Machine-learning estimates, not calculations

surrogate r2SCAN+rVV10 run on C2/m Ni3Sn4(100) on F-43m SiGe(110) (remark: this method failed a lab check: work of separation) finished: W_sep = 2.34 J m-2